A fitted model's guesses for known or invented materials:

formula & symmetry & case & functional & remark & result \\
\hline
K$_{2}$Mo$_{6}$Se$_{3}$S$_{3}$ & P$\bar{6}$, hexagonal & - & ML-PBEsol + spin-orbit coupling & - & electrical resistivity at 300 K 103 uOhm cm \\
Al$_{4}$BC & P3m1, trigonal & - & ML-r²SCAN & - & ΔH$_{f}$ 0.0 eV atom⁻¹ \\
monolayer arsenene on Mo(100) & - & - & ML-r2SCAN+rVV10 with HSE06 band edges & this method failed a lab check & n-type Schottky barrier 1.1 eV \\
AlN & F-43m & Mg on Al's site & ML-HSE & further charges may be stable & (0/-1) charge transition level above the VBM 0.8 eV \\
MgTiGaF8 & C2/m & - & ML-r2SCAN+U and HSE06 & - & low-frequency dielectric constant 5.9 \\
MgCdSiS$_{4}$ & R3m, rhombohedral & (11$\bar{2}$0) facet & ML-r²SCAN & - & IP 6.0 eV \\
Ni$_{8}$SnAs$_{2}$ & P$\bar{1}$, triclinic & (010) facet & ML-r²SCAN & - & ΔE$_{ads}$(CH$_{3}$) at the r²SCAN level 0.5 eV \\
ferroelectric orthorhombic ZrO$_{2}$(110)/Lu(10$\bar{1}$1) interface & - & - & ML-r2SCAN+rVV10 & this method failed a lab check & work of separation W$_{sep}$ 3.0 J/m² \\
WNiB$_{2}$ & Pnma, orthorhombic & - & ML-r²SCAN & - & predicted E$_{g}$ 0.0 eV \\
SiO$_{2}$–Sc$_{2}$O$_{3}$ glass (83 mol% SiO$_{2}$, 17 mol% Sc$_{2}$O$_{3}$) & - & - & ML-r2SCAN+rVV10 & a learned potential made the glass & per-atom formation energy -3.2 eV atom⁻¹ \\
In2ThI6 & P2_1/c & temperature: 300 & ML-r2SCAN+rVV10 & - & isotope-pure κ$_{ph}$ at T = 300 K, averaged over directions (BTE, r2SCAN) 0.24 W/mK \\
amorphous La55Sr45 oxide & - & - & ML-r2SCAN+rVV10 & a learned potential made the glass & Young's modulus of elasticity 60 GPa \\